Estimates from a network trained on simulations for real and hypothetical materials (not simulated directly)

SbSc2Se4I in Pnma by ML-HSE06 => predicted lowest direct energy gap with spin–orbit effects 2.04 eV
Sn(SO₃)₂ (tin(IV) sulfite) in P2₁/c, monoclinic by ML-HSE06 => predicted lowest direct energy gap with spin–orbit effects 4.50 eV
NaBaRhH6 in F-43m by ML-HSE06 => predicted lowest direct energy gap with spin–orbit effects 4.33 eV
Cs₂PdI₂F₄ in Fdd2, orthorhombic by ML-r2SCAN+rVV10 => predicted lowest direct energy gap with spin–orbit effects 0.84 eV
TaS4 in C2/c by ML-HSE06 => predicted lowest direct energy gap with spin–orbit effects 1.47 eV
LaH₂I in P-3m1, trigonal by ML-HSE06 => predicted lowest direct energy gap with spin–orbit effects 3.37 eV
Be6In2AsP in P21/c by ML-r2SCAN+rVV10 => predicted lowest direct energy gap with spin–orbit effects 0.61 eV
K₂HoThICl₈ in P6₃/mmc, hexagonal by ML-r2SCAN+rVV10 (remark: 4f levels left out) => predicted lowest direct energy gap with spin–orbit effects 3.46 eV
Ca₃Zn₂Sn₃P₆O₂₆ in P2₁/c, monoclinic by ML-HSE06 => predicted lowest direct energy gap with spin–orbit effects 5.47 eV
Ti(IO₃)₂H₂ in P2₁, monoclinic by ML-r2SCAN+rVV10 => predicted lowest direct energy gap with spin–orbit effects 3.19 eV
Ba₅Nb₂O₉F₂ in P6₃/mmc, hexagonal by ML-r2SCAN => predicted lowest direct energy gap with spin–orbit effects 4.05 eV
Rb₂Tl₃I₅ in C2/m, monoclinic by ML-r2SCAN+rVV10 => predicted lowest direct energy gap with spin–orbit effects 2.56 eV